Estimates from a network trained on simulations for materials that may not exist (not calculations)

With ML-HSE06 with spin–orbit coupling, we obtain for germanium/In$_{0.0625}$Ga$_{0.9375}$As$_{0.875}$P$_{0.125}$ on a (110) GaAs substrate (remark: this method failed a lab check) a barrier height for electrons going from Ge to In$_{0.0625}$Ga$_{0.9375}$As$_{0.875}$P$_{0.125}$ of 0.00 eV. Calculations on ordered Ba$_{0.875}$Sr$_{0.125}$Mg$_4$ (space group Pbam, no. 55) with ML-DFT-r2SCAN yield a K$_0$ of 26.1 GPa.